Machine-learning estimates, not calculations

crystal	space group	system	functional	remark	result
CuAu-I ordered InGaAs2	-	Ag at a Ga site next to N on the As site, an ordered alloy	surrogate HSE06	shallow levels aren't counted	ε(0/-1) referenced to the valence band edge 0.07 eV
ceria (CeO2)	Fm-3m	Nb on the Ce sublattice adjacent to one Na atom in place of a host Ce atom	estimated HSE06	shallow levels aren't counted	ε(+2/+1) above the valence band maximum 0.63 eV
HfZrO4	Pc	Y-on-Hf substitution immediately neighbouring N substituting for O, an ordered alloy	ML-HSE06	shallow levels aren't counted	energy of the 0/-2 transition above the valence band top 2.17 eV
low quartz (SiO2)	-	carbon atom occupying a silicon site next to zinc substituting for silicon	ML-HSE06	shallow levels aren't counted	+1/0 level relative to the VBM 0.81 eV
θ-Al2O3	-	N at a site normally held by O and the P-on-Al substitution side by side	surrogate HSE06	shallow levels aren't counted	-1/-3 charge-state transition energy above the VBM 6.48 eV
polar orthorhombic HfO2	-	Li_Hf substitution paired with an oxygen atom at an interstitial site	estimated HSE06	shallow levels aren't counted	-1/-3 level, VBM-referenced 2.03 eV
wurtzite AlN	-	arsenic at a nitrogen site next to a Zn_Al substitution	estimated HSE06	shallow levels aren't counted	ε(+1/0) − E_V 1.41 eV
diamond cubic Si	Fd-3m	vacant silicon site next to an extra, interstitial manganese atom	surrogate HSE06	shallow levels aren't counted	ε(0/-1) − E_V 0.89 eV
monoclinic ZrO2	-	complex of substitutional Si on the O site and one In atom in place of a host Zr atom at nearest-neighbour separation	ML-predicted HSE06	shallow levels aren't counted	ε(+3/+1) − E_V 3.05 eV
quartz-type GeO2	-	Cl substituting for O and Si substituting for Ge on neighbouring sites	ML-predicted HSE06	shallow levels aren't counted	+1/0 thermodynamic level (from VBM) 5.11 eV
monoclinic Ga2O3	-	Mg on Ga's site next to Sb on Ga's site	estimated HSE06	shallow levels aren't counted	transition level above valence band (+1/-1) 3.8 eV
rhombohedral LaAlO3	-	one Cu atom in an interstitial position paired with substitutional F on the O site at nearest-neighbour distance	surrogate HSE06	shallow levels aren't counted	transition level above valence band (+3/+2) 2.01 eV
wurtzite GaN	P63mc	nearest-neighbour pair of Hf at a site normally held by Ga and a single Mo atom replacing Ga	surrogate HSE06	shallow levels aren't counted	energy of the +1/0 transition above the valence band top 3.11 eV
3C-SiC	-	N_C substitutional defect and Zn on the C sublattice on neighbouring sites	ML-predicted HSE06	shallow levels aren't counted	+1/0 level relative to the VBM 0.69 eV
InGaZnO4	P2/m	Si_O-Li_i complex, an ordered alloy	ML-HSE06	shallow levels aren't counted	ε(+1/-1) − E_V 2.17 eV
zinc-blende AlAs	-	Be on Al's site next to Nb on Al's site	surrogate HSE06	shallow levels aren't counted	ε(0/-1) − E_V 1.47 eV